Estimates, from a fitted model

Table. ML-estimated lattice constant a [Å].
SmAs2Pd4 (P42/mnm, No. 136): 8.72
NdOs4Ge12 (Im-3): 8.28
Lu0.75Ta0.25Os2 (P63/mmc): 5.345
Sr2FeCrO5.1F0.9 (P4/mmm, No. 123): 4.105
Ta2SiGe (P63/mmc, No. 194): 3.969
NaLiMn0.8Zn0.2S2 (I4/mmm, No. 139): 4.611
LaPtB0.5Ga0.5N (P4/nmm, No. 129): 3.940
Cs2CoH6 (Fm-3m): 9.31
Mn3CdH6O10 (R-3): 7.67
YVCo11 (I4/mmm, No. 139): 8.75
Sr0.7Eu0.3Ru2 (Fd-3m): 8.54
Ru3Sn2S2 (R-3m, No. 166): 6.85
Sr2CuTe0.21W0.79O6 (I4/m): 5.427
GaO6PrTe (P-31c): 5.146
BaLi4.61Cd8.39 (Fm-3c): 11.51
Ti4.2024Hf0.7416Si2.832Al0.224 (P63/mcm): 7.33
LaSi3 (Pm-3m): 4.575
Y2In9Ru5 (I4/mmm, No. 139): 7.70
CFe4Si8 (I4/mmm): 4.273
CrPdCoSi (Fm-3m, No. 225): 5.816
Er2CoPt8 (P4/mmm): 4.089
Cu0.53Fe0.5292Zn0.0108Cr2.05Se4 (Fd-3m, No. 227): 10.17
CrCuSe4Si (Fd-3m, No. 227): 9.72
Li3B6BrO10 (R3m, No. 160): 9.80